Estimates for ideal, clean interfaces

Q: What does ML-r²SCAN+rVV10 give for P4/mbm YB4(100) on Pnma Ru2Si(001)?
A: The work of separation is 3.32 J/m².

Task: estimate the ML-r²SCAN+rVV10 result for AgMg(110) on Si3N4(10−10) (β-silicon nitride structure) (remark: this method failed its lab check).
Answer: work of separation 1.7 J/m²

Q: What does ML-r²SCAN+rVV10 give for YMg (100) on a NiSi (111) substrate?
A: The work of separation is 3.36 J/m².

Task: estimate the ML-r²SCAN+rVV10 result for Sr$_{2}$Ru$_{3}$O$_{10}$ (10$\bar{1}$) on a LuS (100) substrate.
Answer: work of separation 4.17 J/m²

Task: estimate the ML-r²SCAN+rVV10 result for NdSe (100) on a cubic TaN (100) substrate.
Answer: work of separation 1.33 J/m²

Q: What does ML-r²SCAN+rVV10 give for Mo$_{2}$N (001) on a MnSb (10$\bar{1}$0) substrate?
A: The work of separation is 2.2 J/m².

Q: What does ML-r²SCAN+rVV10 give for ZnGa$_{2}$O$_{4}$ (110) on a BeS (110) substrate?
A: The work of separation is 1.41 J/m².

Task: estimate the ML-r²SCAN+rVV10 result for MgAu (110) on a BeSiN$_{2}$ (010) substrate (remark: this method failed a lab check: work of separation).
Answer: work of separation 1.64 J/m²

Q: What does ML-r²SCAN+rVV10 give for Hf$_{5}$Te$_{4}$ (110) on a HoTl (100) substrate?
A: The work of separation is 1.78 J/m².

Task: estimate the ML-r²SCAN+rVV10 result for Ti$_{3}$AlC (100) on a TbZn (100) substrate.
Answer: work of separation 3.06 J/m²

Q: What does ML-r²SCAN+rVV10 give for TiAl$_{3}$ (101) on a Pd$_{4}$S (001) substrate?
A: The work of separation is 4.87 J/m².

Q: What does ML-r²SCAN+rVV10 give for Hf (10$\bar{1}$0) on a KHoS$_{2}$ (10$\bar{1}$4) substrate (remark: this method failed a lab check: work of separation)?
A: The work of separation is 1.6 J/m².

Task: estimate the ML-r²SCAN+rVV10 result for TbMg (100) on a NaBr (110) substrate (remark: this method failed a lab check: work of separation).
Answer: work of separation 0.79 J/m²

Q: What does ML-r²SCAN+rVV10 give for BaMoO$_{3}$ (110) on a TaB$_{2}$ (0001) substrate?
A: The work of separation is 2.51 J/m².

Q: What does ML-r²SCAN+rVV10 give for Ta$_{2}$Si (101) on a LaOF (001) substrate (remark: this method failed a lab check: work of separation)?
A: The work of separation is 1.51 J/m².

Q: What does ML-r²SCAN+rVV10 give for TiAl (001) on a rhombohedral Al$_{2}$O$_{3}$ (01$\bar{1}$2) substrate (remark: this method failed a lab check: work of separation)?
A: The work of separation is 2.17 J/m².

Task: estimate the ML-r²SCAN+rVV10 result for the interface between Au (001) and NbSi$_{2}$ (11$\bar{2}$1) (remark: this method has passed no lab check, and failed one on pairs that react).
Answer: work of separation 2.72 J/m²

Task: estimate the ML-r²SCAN+rVV10 result for Im-3m V(110) on P-62m Pt2Ge(11-21).
Answer: work of separation 4.89 J/m²

Q: What does ML-r²SCAN+rVV10 give for the interface between Ca (111) and KMgF$_{3}$ (110) (remark: this method failed a lab check: a work of adhesion's change between two substrates)?
A: The work of separation is 0.63 J/m².

Task: estimate the ML-r²SCAN+rVV10 result for WTe$_{2}$ (001) on a TiRu (110) substrate.
Answer: work of separation 1.73 J/m²

Task: estimate the ML-r²SCAN+rVV10 result for NdOCl (001) on a BaMg$_{2}$Sb$_{2}$ (0001) substrate.
Answer: work of separation 0.38 J/m²

Task: estimate the ML-r²SCAN+rVV10 result for ScPdSb (100) on a ZnTe (100) substrate.
Answer: work of separation 1.32 J/m²

Q: What does ML-r²SCAN+rVV10 give for Pnma BaCO3(001) on Fm-3m LiBr(110)?
A: The work of separation is 0.61 J/m².

Q: What does ML-r²SCAN+rVV10 give for ScGe$_{2}$ (010) on a Mg (10$\bar{1}$0) substrate?
A: The work of separation is 1.87 J/m².